Approximate values from a learned model (not first-principles results).

Formula	Symmetry	Method	Intensity reflection coefficient at 450 nm [%]
cubic ScNiPtAl	F-43m	ML-DFT-r2SCAN	38.8
cubic Sc3Pd	Pm-3m	ML-DFT-r2SCAN	37.4
hexagonal Ga2Al3	P63/mmc	ML-DFT-r2SCAN	91.0
tetragonal Sc3Ni2Bi	P4/mmm	ML-DFT-r2SCAN	46.8
monoclinic La5Ni2Pd5	C2/m	ML-DFT-r2SCAN	47.6
tetragonal Sc3YZn4	P4/mmm	ML-DFT-r2SCAN	46.7
Y6PSe5	C2/m	ML-DFT-r2SCAN	9.7
tetragonal CaIr2Si2	P4/nmm	ML-DFT-r2SCAN	49.4
rhombohedral MgGaNi4Ir2Rh6	R3	ML-DFT-r2SCAN	67.6
tetragonal TaRuGe2	P4/nmm	ML-DFT-r2SCAN	51.8
tetragonal Hf8Ag3In	P4/mmm	ML-DFT-r2SCAN	53.6
tetragonal Ti2GaGePd4	I4/mmm	ML-DFT-r2SCAN	51.1
cubic Zr3In22Ga44	Fd-3m	ML-DFT-r2SCAN	76.9
ZrPdZn2	F-43m	ML-DFT-r2SCAN	40.6
tetragonal V3W	P4/mmm	ML-DFT-r2SCAN	53.0
rhombohedral LaAu4InGa2	R-3m	ML-DFT-r2SCAN	61.7
tetragonal Zr3Si	I4/mmm	ML-DFT-r2SCAN	54.2
orthorhombic La3CaP4	Cmmm	ML-DFT-r2SCAN	25.9
La4MnAl6Ga6	Cmmm	ML-DFT-r2SCAN	58.3
Ca2Ni2Cd	Immm	ML-DFT-r2SCAN	55.0
monoclinic Ni7Pt2Au2	Cm	ML-DFT-r2SCAN	61.8
orthorhombic Y3Au2Al7	Cmmm	ML-DFT-r2SCAN	52.6
monoclinic Ca3Pd4Al7	C2/m	ML-DFT-r2SCAN	59.0
orthorhombic Zr2SiGePt12	Pbam	ML-DFT-r2SCAN	57.8